Surrogate-model predictions

We ran surrogate r2SCAN on cobalt migration by the interstitial mechanism in GeO2 (P3121) (α-quartz, charge +3) and found that its activation energy for migration is 0.37 eV.
When the As_Hf-Nb_Hf pair in monoclinic HfO2 is calculated with estimated HSE06 (remark: shallow levels aren't counted), the charge transition level (-1/-2) below the conduction band minimum is 1.06 eV.